Estimates for ideal, clean interfaces

Calculations on rock-salt InTe (100)/trigonal Te (10$\bar{1}$0) with ML-predicted r2SCAN+rVV10 (remark: this method failed a lab check: work of separation) yield an ideal work of separation (W$_{sep}$) of 0.4 J m-2.

With ML-predicted r2SCAN+rVV10, we obtain for I4/m Ta4N5(100) on P42/ncm AuBr(001) (remark: this method failed a lab check: work of separation) an ideal work of separation (W$_{sep}$) of 1.5 J m-2.